In Nb4.75V0.25Se4, ML-estimated bulk modulus is 115 GPa. In TaNbFe2O8 the ML-estimated compression modulus is 198 GPa at room temperature.